Estimates, from a fitted model

Columns: ML-estimated band-gap energy [eV]; ML-estimated formation enthalpy [eV/at.]; ML-estimated bulk modulus B [GPa]
K₆Ta₃.₂Nb₀.₈S₂₂, 2.0 -0.99 19
Li₂La₂GeS₆, 3.1 -1.73 50
Mn₁.₇₇Fe₁.₂₃O₄, 1.6 -1.92 150
Eu₀.₆Cd₀.₄Se, 2.0 -1.66 47
YbCo₂RuO₆, 0.9 -1.85 160
Tb₂Ge₂S₀.₀₈O₆.₉₂, 5.0 -2.92 150
K₂La₄Te₃GeS₆, 2.2 -1.83 37
Cu₈SnS₆, 1.2 -0.31 72
K₆Na₅Al₁₁O₂₂, 6.1 -2.93 79
LuTaCu₂O₆, 2.4 -2.40 130
Ga₁.₀₇Cu₀.₅S₂.₉₃, 2.0 -0.59 43
Ga₀.₉₂Fe₀.₀₈Br₃ (space group P2₁/c, no. 14), 3.2 -1.01 11
BaSbSe₆, 1.5 -0.70 24
La₃Ta₁.₅Cr₀.₅N₆, 1.2 -1.53 160
Cs₂Na₀.₉Li₀.₁LaBr₆, 5.5 -2.18 15
PbSe₀.₀₃Te₀.₅₇Li₀.₃₅Mo₀.₀₅, 0.36 -0.38 33
NaTl₆Se₃F₁₉, 4.5 -1.87 21
Ba₅Ta₂Se₁₀, 1.6 -1.74 37
Cs₃Sn₂Br₅Cl₅, 2.9 -1.57 10
Cs₂V₄Zn₃.₂Mg₀.₈O₁₅, 2.9 -2.34 49
Cs2Sn2Te5, 0.9 -0.64 13
Ca2MgAs2, 1.7 -1.19 47
CaEr₂S₄, 2.9 -2.37 71
CaAgS, 2.2 -1.32 61